Estimated by a model fitted to DFT

According to ML-estimated DFT-HSE06, Ca on Al's site next to Mo on Al's site in α-Al2O3 (R-3c) has a binding energy for ($\mathrm{Ca_{Al}}$–$\mathrm{Mo_{Al}}$)′′ formed from $\mathrm{Ca_{Al}}$′ + $\mathrm{Mo_{Al}}$′ (energy released on pairing) of -0.21 eV. At the ML-estimated DFT-HSE06 level, the $\mathrm{K_{i}}$–$\mathrm{In_{Si}}$ complex in diamond cubic silicon (Fd$\bar{3}$m, #227) shows a binding energy for neutral pair from neutral constituents (energy released on pairing) of 1.61 eV. According to ML-predicted DFT-HSE06, the $\mathrm{O_{Hf}}$–$\mathrm{Ag_{Hf}}$ complex in monoclinic hafnium dioxide has a binding energy for Fermi level at the host's own trapped hole's level (energy released on pairing) of 0.17 eV. At the ML-estimated DFT-HSE06 level, the $\mathrm{F_{i}}$–$\mathrm{La_{Sn}}$ complex in rutile stannic oxide shows a binding energy for ($\mathrm{La_{Sn}}$–$\mathrm{F_{i}}$)′ formed from $\mathrm{La_{Sn}}$′ + $\mathrm{F_{i}}^{×}$ (energy released on pairing) of 0.77 eV. According to ML-DFT-HSE06, interstitial Cu next to interstitial H in beta-Ga2O3 (C2/m) has a binding energy for ($\mathrm{Cu_{i}}$–$\mathrm{H_{i}}$)$^{•••}$ formed from $\mathrm{Cu_{i}}^{••}$ + $\mathrm{H_{i}}^{•}$ (energy released on pairing) of -0.62 eV. According to ML-estimated DFT-HSE06, B on Si's site next to Zr on Si's site in β-Si3N4 (P63/m) has a binding energy for ($\mathrm{B_{Si}}$–$\mathrm{Zr_{Si}}$)$^{×}$ formed from $\mathrm{B_{Si}}^{×}$ + $\mathrm{Zr_{Si}}^{×}$ (energy released on pairing) of 0.45 eV. At the surrogate DFT-HSE06 level, the $\mathrm{Ti_{W}}$–$\mathrm{Al_{W}}$ complex in tungstenite (tungsten disulphide) (P6$_3$/mmc, #194) shows a binding energy for neutral pair from neutral constituents (energy released on pairing) of 0.14 eV. According to ML-estimated DFT-HSE06, the $\mathrm{In_{Ga}}$–$\mathrm{In_{Ga}}$ complex in zinc-blende gallium(III) phosphide (F$\bar{4}$3m, #216) has a binding energy for ($\mathrm{In_{Ga}}$–$\mathrm{In_{Ga}}$)$^{×}$ formed from $\mathrm{In_{Ga}}^{×}$ + $\mathrm{In_{Ga}}^{×}$ (energy released on pairing) of 0 eV.